- CeMn2P2 [I4/mmm]: ML-r2SCAN elastic constant C13 44 GPa